## CaGa2O4 (Imma)
ML-r2SCAN results
gap slope with pressure: 43 meV/GPa

## MoO6RhV (C2/c, no. 15)
ML-r2SCAN+U results
gap slope with pressure: -5 meV/GPa